| Compound | Theory | Energy per unit interface area [J m-2] |
|---|---|---|
| AuAl2/GaP(110) contact | ML-r2SCAN | 1.00 |
| YC2 on c-BN(110) | ML-r2SCAN | 2.78 |
| ZrPd3/H-terminated diamond(001) contact | ML-r2SCAN | 1.94 |
| V3Si/CdS(000-1) contact | ML-r2SCAN | 0.18 |
| Au5Sn/β-Ga2O3(-201) contact | ML-r2SCAN | 0.82 |
| TaNi2/Ga2AsP(001) contact | ML-r2SCAN | 0.93 |
| Mo3Si/6H-SiC(000-1) contact | ML-r2SCAN | 2.23 |
| VB2/AlP(001) contact | ML-r2SCAN | 1.75 |
| ZrAg/InP(001) contact | ML-r2SCAN | -1.11 |
| La2Sn5/CdTe(001) contact | ML-r2SCAN | -0.41 |
| Sn on 3C-SiC(001) | ML-r2SCAN | 1.61 |
| Ti3Ir on AlN(0001) | ML-r2SCAN | 1.48 |
| CaPb3 on 4H-SiC(000-1) | ML-r2SCAN | 1.57 |
| TaC on β-Ga2O3(001) | ML-r2SCAN | 0.80 |
| HfGe2/AlGaN2(0001) contact | ML-r2SCAN | 0.76 |
| AuSn/GaSb(001) contact | ML-r2SCAN | 0.50 |